Machine-learning estimates, not calculations

{"formula": "Si-terminated Ti3SiC2(0001) (312 MAX type) with a Sc(0001) overlayer", "xc": "ML-predicted r2SCAN+rVV10", "remark": "this method has passed no lab check, and failed one on pairs that react", "work of separation [J m⁻²]": 4.1}
{"formula": "Fd-3m LaNi2(100) on Im-3m K(100)", "xc": "ML-predicted r2SCAN+rVV10", "work of separation [J m⁻²]": 0.7}
{"formula": "hexagonal TiSe(10-10)/tetragonal Zr2Si(001) interface", "xc": "ML-predicted r2SCAN+rVV10", "work of separation [J m⁻²]": 2.7}
{"formula": "tetragonal MnIr(101)/bcc Ta(111) interface", "xc": "ML-predicted r2SCAN+rVV10", "work of separation [J m⁻²]": 4.4}
{"formula": "Ni(001) on Ti2N(101) (anti-rutile structure)", "xc": "ML-predicted r2SCAN+rVV10", "remark": "this method has passed no lab check, and failed one on pairs that react", "work of separation [J m⁻²]": 3.9}
{"formula": "tetragonal Hf2Ge(211)/L12 NbRh3(100) interface", "xc": "ML-predicted r2SCAN+rVV10", "work of separation [J m⁻²]": 4.8}
{"formula": "BeAl2O4(101) (olivine type) with a Pt3Sn(111) overlayer", "xc": "ML-predicted r2SCAN+rVV10", "remark": "this method failed a lab check: a work of adhesion's change between two substrates", "work of separation [J m⁻²]": 1.3}
{"formula": "B-terminated YB2(0001) (aluminium diboride type) with a CuPd(110) overlayer", "xc": "ML-predicted r2SCAN+rVV10", "remark": "this method has passed no lab check, and failed one on pairs that react", "work of separation [J m⁻²]": 4.7}
{"formula": "ZrSiO4(100) (zircon type) with a V(110) overlayer", "xc": "ML-predicted r2SCAN+rVV10", "remark": "this method failed a lab check: a work of adhesion's change between two substrates", "work of separation [J m⁻²]": 1.8}
{"formula": "orthorhombic Nb3B4(101)/bcc V(110) interface", "xc": "ML-predicted r2SCAN+rVV10", "work of separation [J m⁻²]": 5.1}
{"formula": "Fm-3m Cu(100) on Fm-3m SrSe(100)", "xc": "ML-predicted r2SCAN+rVV10", "remark": "this method failed a lab check: work of separation", "work of separation [J m⁻²]": 0.9}
{"formula": "bcc W(110)/rhombohedral Ni3Se2(01-12) interface", "xc": "ML-predicted r2SCAN+rVV10", "work of separation [J m⁻²]": 3.2}
{"formula": "Im-3m Mo(100) on P-6m2 MoC(10-10)", "xc": "ML-predicted r2SCAN+rVV10", "work of separation [J m⁻²]": 5.5}
{"formula": "monoclinic ZnV2O6(201)/rhombohedral Ga2O3(10-11) interface", "xc": "ML-predicted r2SCAN+rVV10", "work of separation [J m⁻²]": 2}
{"formula": "cubic MgAg(110)/tetragonal Nb3Si2(100) interface", "xc": "ML-predicted r2SCAN+rVV10", "work of separation [J m⁻²]": 2.3}
{"formula": "β′-NbRu(101)/tetragonal Ni3P(110) interface", "xc": "ML-predicted r2SCAN+rVV10", "work of separation [J m⁻²]": 3.9}
{"formula": "hexagonal ZrB2(11-20)/orthorhombic IrGe(011) interface", "xc": "ML-predicted r2SCAN+rVV10", "work of separation [J m⁻²]": 4.3}
{"formula": "ZnAl2O4(001) (spinel type) with an Al(001) overlayer", "xc": "ML-predicted r2SCAN+rVV10", "remark": "this method failed a lab check: a work of adhesion's change between two substrates", "work of separation [J m⁻²]": 1.3}
{"formula": "Pmmn Ag3Sn(100) on I41/amd GdVO4(100)", "xc": "ML-predicted r2SCAN+rVV10", "remark": "this method failed a lab check: work of separation", "work of separation [J m⁻²]": 0.6}
{"formula": "orthorhombic ZrSi(111)/orthorhombic ZnSiN2(010) interface", "xc": "ML-predicted r2SCAN+rVV10", "remark": "this method failed a lab check: work of separation", "work of separation [J m⁻²]": 1.9}
{"formula": "tetragonal BaTiO3(100)/orthorhombic ThSe2(100) interface", "xc": "ML-predicted r2SCAN+rVV10", "work of separation [J m⁻²]": 0.4}
{"formula": "orthorhombic Cu2SnTe3(101)/fcc Al(111) interface", "xc": "ML-predicted r2SCAN+rVV10", "work of separation [J m⁻²]": 1.1}
{"formula": "orthorhombic Sr2Sn(100)/hexagonal AlN(11-20) interface", "xc": "ML-predicted r2SCAN+rVV10", "work of separation [J m⁻²]": 1}
{"formula": "P-6m2 TaN(10-10) on Fd-3m LaRh2(100)", "xc": "ML-predicted r2SCAN+rVV10", "work of separation [J m⁻²]": 2.6}
{"formula": "tetragonal Ta3B2(100)/trigonal BaMg2As2(10-11) interface", "xc": "ML-predicted r2SCAN+rVV10", "remark": "this method failed a lab check: work of separation", "work of separation [J m⁻²]": 1.5}
{"formula": "tetragonal TiSb2(101)/cubic Li2S(110) interface", "xc": "ML-predicted r2SCAN+rVV10", "remark": "this method failed a lab check: work of separation", "work of separation [J m⁻²]": 0.8}
{"formula": "tetragonal ZnF2(101)/rock-salt LiF(100) interface", "xc": "ML-predicted r2SCAN+rVV10", "work of separation [J m⁻²]": 0.5}
{"formula": "cubic TmAu(110)/hexagonal NiAs(10-11) interface", "xc": "ML-predicted r2SCAN+rVV10", "work of separation [J m⁻²]": 2.8}
{"formula": "P63/mcm Ta5N6(0001) on Fm-3m K2Se(111)", "xc": "ML-predicted r2SCAN+rVV10", "remark": "this method failed a lab check: work of separation", "work of separation [J m⁻²]": 1.9}
{"formula": "cubic YIr2(110)/bcc V(110) interface", "xc": "ML-predicted r2SCAN+rVV10", "work of separation [J m⁻²]": 5.3}
{"formula": "Fm-3m VH2(110) on P6/mmm YCu5(10-10)", "xc": "ML-predicted r2SCAN+rVV10", "work of separation [J m⁻²]": 2.6}
{"formula": "Pm-3n W(110) on Pm-3m LaPd3(110)", "xc": "ML-predicted r2SCAN+rVV10", "work of separation [J m⁻²]": 4.2}